Approximate values from a learned model for materials that may not exist (not calculations).

ML-r2SCAN run on monoclinic SrMg2Zn2 in C2/m finished: rms Fermi velocity = 6.71 ×10⁵ m/s